WCrAl (P3m1), (11-20) surface; ML-r²SCAN; workfunction: 4.73 eV
β-AlGaO₃/β-Al₀.₂₅In₀.₂₅Ga₁.₅O₃ heterostructure (substrate: β-Al₀.₅Ga₁.₅O₃(001)); an ML model of a dielectric-dependent hybrid + SOC (remark: this method failed a lab check); band offset VBM(β-AlGaO₃) − VBM(β-Al₀.₂₅In₀.₂₅Ga₁.₅O₃): -0.16 eV
cubic Ni(100) deposited on cubic FeSi(100); ML-r²SCAN+rVV10 (remark: this method failed a lab check); work of separation W_sep: 4.71 J/m2
Rh₃Te₂/4H-SiC(0001) metal-semiconductor junction; ML-r²SCAN; areal energy density of the interface: 0.70 J/m2
TaMnGe (C2/m); ML-r²SCAN; ρ(300 K): 103 μΩ-cm
AuAg₄Zn₃ (P4/mmm); ML-r²SCAN; bare plasma frequency ω_pl: 8.31 eV
Dy₂S₃ (R3̄c); ML-rev-vdW-DF2; ΔE_f: -2.22 eV atom⁻¹
Al₀.₃₇₅In₀.₆₂₅P/GaP₀.₃₇₅As₀.₆₂₅ heterostructure (substrate: Al₀.₁₈₇₅Ga₀.₈₁₂₅As(001)); ML-HSE06 + SOC (remark: this method failed a lab check); band offset VBM(In₀.₆₂₅Al₀.₃₇₅P) − VBM(GaAs₀.₆₂₅P₀.₃₇₅): -0.51 eV
film of Be(0001) on Sr-terminated SrZrO₃(101) (orthorhombic perovskite type); ML-r²SCAN+rVV10 (remark: this method failed a lab check); work of separation W_sep: 1.18 J/m2
MgZr4Hg3P8 (P1); ML-r²SCAN; elastic shear modulus: 39.2 GPa
SrV on an a-ZrO₂ substrate; ML-r²SCAN (remark: a learned potential made the glass); work of adhesion W_ad for rigid separation: 3.09 J/m2
cubic Ir(110) on rhombohedral La₂GeI₂(0001); ML-r²SCAN+rVV10 with HSE06 band edges (remark: this method failed a lab check); n-type Schottky barrier height: 0.00 eV
V₂Cl (2L); ML-r²SCAN+rVV10 (remark: this method failed a lab check); ideal work of separation: 0.364 J/m2
MoAl5 on Si(110); ML-r²SCAN with HSE06 band edges (remark: this method failed a lab check); n-type Schottky barrier height: 0.50 eV
La₂SnGe₂ (P4/mbm), neutral vacant tin site, Sn-rich limit; ML-r²SCAN; formation energy: 0.65 eV
Sc₆Ti₆Ta₄C₁₅ (Im3̄m); ML-r²SCAN; bulk modulus B_0: 226 GPa
Y₂PdPt₃Si₄ (P4̄m2); ML-r²SCAN; elastic shear modulus: 53 GPa
AsTeS₃ (P2₁/c), (001) surface plane, from the bulk band edges; ML-r²SCAN+rVV10; ionization potential (IP): 5.11 eV
Ca₂WO₅ (C2/c), absolute temperature 300 K; ML-r²SCAN; isotopically pure κ_ph: 3.3 W/(m K)
Rh2Sn on α-Ga2O3(0001); ML-r²SCAN with HSE06 band edges (remark: this method failed a lab check); n-type Schottky barrier height: 1.62 eV
Ba5Nb4O15 (P-3m1); ML-HSE06; total (electronic + ionic) dielectric constant: 61.1
LiScTe₂Pd₄ (I4/mcm), (100) surface plane; ML-r²SCAN; workfunction: 4.26 eV
Cu3ScO6 (P-3m1); ML-r²SCAN; estimated E_g: 0.42 eV
ScAu2SnSe4 (P2/m); ML-r²SCAN; estimated E_g: 0.00 eV